Estimates, from a fitted model

For each compound: ML-estimated E_g [eV]; ML-estimated linear thermal expansion coefficient [10⁻⁶/K]; ML-estimated shear modulus G [GPa]; ML-estimated atomic volume [Å³/atom]; ML-estimated static dielectric constant
CdKTbTe$_{3}$ 1.76, 20.4, 13.1, 34.2, 12.9
BHN$_{2}$O (Pbcm) 4.47, 27.6, 14.3, 9.97, 4.11
ClI$_{5}$Sb$_{2}$Se$_{4}$Si 1.64, 27.3, 7.1, 34.7, 14.3
BeAl2Se4 3.76, 9.3, 31.4, 22.0, 8.2
Y6.5Bi0.5O5F11 5.90, 13.6, 53, 13.26, 13.9
AsSrV (Pnma) 0.35, 13.9, 35.7, 22.9, 15.9
Cs$_{3}$HoIr$_{2}$O$_{7}$ 0.80, 16.3, 27.3, 18.33, 11.6
Rb$_{0.05}$Cs$_{2}$AgBi$_{0.95}$I$_{2}$Br$_{4}$ 2.19, 25.8, 8.6, 38.5, 12.5
Mg$_{3}$Rb$_{2}$Sb$_{4}$Si 1.00, 20.1, 13.5, 31.9, 12.6
O$_{3}$PZn 5.87, 8.7, 39.5, 11.76, 9.7
InAs0.54Sb0.46 0.13, 4.6, 25.2, 30.7, 15.6
EuNaO$_{10}$Te$_{4}$ (P4$_{2}$/nbc) 2.60, 14.4, 23.1, 16.06, 14.5
Te2O9Ru2 1.09, 8.9, 53, 12.22, 17.9
Al$_{0.1}$La$_{0.9}$Cd$_{3}$P$_{3}$ 0.82, 11.3, 30.5, 23.7, 22.1
Ag0.95K0.05AlO2 3.34, 7.8, 62, 11.40, 10.3
La$_{1.5}$Ti$_{0.5}$N$_{0.66}$O$_{2.28}$ 2.17, 10.5, 68, 14.69, 57
Na$_{0.3}$K$_{0.7}$AsSe$_{2}$ (Cc) 1.89, 30.3, 9.0, 28.8, 12.3
YbBi2S4 0.93, 12.5, 22.9, 24.8, 42.8
H$_{2}$Ir$_{2}$MgO$_{8}$Se 1.91, 11.9, 44.3, 10.85, 10.2
Bi3WO6Cl3 2.99, 15.8, 29.0, 17.07, 39.4
TlGaSe$_{1.6}$S$_{0.4}$ 1.90, 10.1, 15.6, 26.0, 22.6
AgGdO$_{2}$ (I4$_{1}$md) 3.56, 4.9, 31.0, 17.09, 11.1
Y$_{0.3}$Dy$_{0.7}$TaO$_{4}$ 4.87, 9.0, 76, 12.37, 17.8
BaGeLi$_{2}$O$_{4}$ 5.62, 14.4, 42.5, 12.96, 9.8
ordered Mg$_{0.5}$Cd$_{0.5}$O 3.57, 12.4, 74, 11.16, 13.3
selenium diiodide 1.52, 42.2, 6.3, 37.9, 8.5
In$_{1.53}$Cu$_{0.47}$Se$_{2.85}$ 1.07, 9.8, 17.5, 26.6, 11.9
MoO$_{6}$Te 2.82, 9.3, 76, 12.27, 27.1
Ag$_{3}$Se$_{4}$V 1.06, 14.2, 9.2, 26.4, 7.0
SbPdI 1.24, 17.4, 14.0, 28.1, 15.3
AlGe$_{14}$Li 0.80, 11.9, 36.7, 20.7, 22.3
V$_{0.93}$Cd$_{0.07}$O$_{2}$ 0.77, 9.3, 56, 11.16, 20.8